Surrogate-model predictions

ZrB2(0001) on top of MoO3(100) by ML-r2SCAN+rVV10 (remark: this method failed a lab check: work of separation) -> ideal work of separation 4.41 J m-2
TiB2(10-11) on top of Ag(100) by ML-r2SCAN+rVV10 -> ideal work of separation 2.28 J m-2
Pm-3m TbHg(111) on P-31c Ti3O(0001) by ML-r2SCAN+rVV10 -> ideal work of separation 3.19 J m-2
Co(0001) on ZnAl2O4(001) (spinel structure) by ML-r2SCAN+rVV10 (remark: this method failed a lab check: a work of adhesion's change between two substrates) -> ideal work of separation 1.25 J m-2
Fd-3m Si(100) on I4/mmm Tb2O2Te(101) by ML-r2SCAN+rVV10 -> ideal work of separation 1.38 J m-2
R-3c Ni3C(01-12) on Pm-3m CoGa(110) by ML-r2SCAN+rVV10 -> ideal work of separation 3.75 J m-2
Sc(0001)/CaZrO3(001) (orthorhombic perovskite structure) interface by ML-r2SCAN+rVV10 (remark: this method failed a lab check: a work of adhesion's change between two substrates) -> ideal work of separation 2.29 J m-2
BaPd(010) on top of CuAl2(110) by ML-r2SCAN+rVV10 -> ideal work of separation 1.64 J m-2
NiSi2(111) on top of MgV2O6(001) by ML-r2SCAN+rVV10 (remark: this method failed a lab check: work of separation) -> ideal work of separation 0.95 J m-2
Ag2F(01-11) on top of TbTe(100) by ML-r2SCAN+rVV10 -> ideal work of separation 1.74 J m-2
Pb(001) on YAlO3(010) (orthorhombic perovskite structure) by ML-r2SCAN+rVV10 (remark: this method failed a lab check: a work of adhesion's change between two substrates) -> ideal work of separation 1.11 J m-2
MnAs(10-11) on top of Ta(110) by ML-r2SCAN+rVV10 -> ideal work of separation 3.56 J m-2
Ni3Ge(100) on top of YP(100) by ML-r2SCAN+rVV10 -> ideal work of separation 3.11 J m-2
R-3c Ga2O3(10-11) on P212121 GeF2(101) by ML-r2SCAN+rVV10 -> ideal work of separation 1.32 J m-2
Cr(110) on LiTaO3(11−20) (lithium niobate structure) by ML-r2SCAN+rVV10 (remark: this method failed a lab check: a work of adhesion's change between two substrates) -> ideal work of separation 2.08 J m-2
Hf2Si(101) on top of LaRh(010) by ML-r2SCAN+rVV10 -> ideal work of separation 2.35 J m-2